# Properties predicted by machine learning for known or invented materials (not calculations)

Within ML-DFT-r2SCAN, Ba at infinite dilution in face-centered cubic silver is found to have an impurity solution energy relative to its pure element of 1.1 eV. Cr at infinite dilution in body-centered cubic gold was studied in ML-DFT-r2SCAN, where its impurity solution energy relative to its pure element equals -0.2 eV. Within ML-DFT-r2SCAN, a dilute Sb solute in Ti (P6/mmm) is found to have an impurity solution energy relative to its pure element of -1.3 eV. Within ML-r2SCAN+rVV10, Ti at infinite dilution in platinum (Pt) (P6₃/mmc) is found to have an impurity solution energy relative to its pure element of -4.0 eV. Si at infinite dilution in face-centered cubic zinc was studied in ML-DFT-r2SCAN, where its impurity solution energy relative to its pure element equals 0.9 eV. Dilute N_C in carbon (C) (P6₃/mmc) was studied in ML-r2SCAN+rVV10, where its impurity solution energy relative to its pure element equals 1.0 eV. Within ML-DFT-r2SCAN, Mn at infinite dilution in α-tungsten is found to have an impurity solution energy relative to its pure element of 0.6 eV.